Surrogate-model predictions for real and hypothetical materials.

[ML-r2SCAN+rVV10 with HSE06 band edges] CsKTl2Se4 (cesium potassium thallium selenide) [Im-3m, No. 229], La incorporated on the Tl sublattice (La_Tl), at the chemical potential limit most favorable to the defect (remark: further charges may be stable): energy of defect formation with the Fermi level at the gap centre = 0.7 eV
[ML-r2SCAN meta-GGA] Mg4SbS2 [Cmcm, No. 63]: plasma frequency = 1.9 eV
[ML-r2SCAN meta-GGA] BaZnTe2O7 [P-1, No. 2]: formation energy = -1.7 eV/atom
[ML-r2SCAN meta-GGA] RuAg7F12 (ruthenium silver fluoride) [P-1, No. 2]: bulk modulus B = 44 GPa
[ML-r2SCAN+rVV10] CaTe3 (calcium telluride) [P4_2/ncm, No. 138]: bulk modulus B = 38 GPa
[ML-r2SCAN meta-GGA] V16Si3SbIr4 [Pmmm, No. 47]: predicted bandgap energy = 0.0 eV
[ML-r2SCAN meta-GGA] amorphous Zr47Al31Hf22 oxide (remark: a learned potential made the glass): static dielectric constant ε0 = 18
[ML-r2SCAN meta-GGA] AlOs deposited on HfSiO4 (remark: a learned potential made the glass; this method failed a lab check): eWF = 4.1 eV